Estimates, from a fitted model

Columns: ML-estimated electron effective mass m_e* [m₀]; ML-estimated band gap [eV]; ML-estimated average volume per atom [Å³]; ML-estimated room-temperature thermal conductivity [W/(m K)]
Rb3SmAs2 (space group P21/c, #14) = 0.268 0.9 37.8 0.83